{"compound": "orthorhombic ZrO2", "space_group": "Pca2_1", "system": "Ca(i) defect", "method": "an ML model of the study of a defect (r2SCAN, against HSE06's band edges)", "remark": "further charges may be stable", "ΔHf of the defect at EF = E_VBM + Eg/2 in its most favorable growth limit [eV]": 3.21}
{"compound": "InAlP2", "space_group": "P-4m2", "system": "N on P's site, in the growth that favours it most", "method": "ML-r2SCAN with HSE06 band edges", "remark": "further charges may be stable", "formation energy with the Fermi level at midgap [eV]": 1.75}
{"compound": "ZrS2", "space_group": "P-3m1", "system": "interstitial K, in the growth that favours it most", "method": "ML-r2SCAN+rVV10 with HSE06 band edges", "remark": "further charges may be stable", "formation energy with the Fermi level at midgap [eV]": 0.36}
{"compound": "hexagonal Bi3TeO9B", "space_group": "P6_3", "system": "Pb(Bi) defect, in the growth environment that most promotes this defect", "method": "ML-r2SCAN with HSE06 band edges", "remark": "further charges may be stable", "formation energy with the Fermi level at midgap [eV]": 0.14}